Machine-learning estimates, not calculations

tetragonal Sr2TiO4(001)/monoclinic LaTaO4(001) junction | ML-r²SCAN+rVV10 | work of separation W_sep: 1.11 J/m²
cubic MgAu(111)/zircon-type TaBO4(110) junction | ML-r²SCAN+rVV10 (remark: this method failed a lab check: work of separation) | work of separation W_sep: 1.26 J/m²
fcc Rh(110)/rock-salt NaI(100) junction | ML-r²SCAN+rVV10 (remark: this method failed a lab check: work of separation) | work of separation W_sep: 0.86 J/m²
tetragonal InGaAs2(001) [zincblende (100)]/triclinic Nb2Se9(001) junction | ML-r²SCAN+rVV10 | work of separation W_sep: 0.65 J/m²
Ta(110) on ScPO4(100) (zircon structure) | ML-r²SCAN+rVV10 (remark: this method failed a lab check: a work of adhesion's change between two substrates) | work of separation W_sep: 1.17 J/m²
tetragonal Ni3P(110)/cubic TiW(100) [bcc (100)] junction | ML-r²SCAN+rVV10 | work of separation W_sep: 3.94 J/m²
hexagonal TaSi2(10-10)/cubic CuCl(110) junction | ML-r²SCAN+rVV10 (remark: this method failed a lab check: work of separation) | work of separation W_sep: 1.93 J/m²
tetragonal ZnP2(001)/tetragonal BaWO4(001) junction | ML-r²SCAN+rVV10 | work of separation W_sep: 0.51 J/m²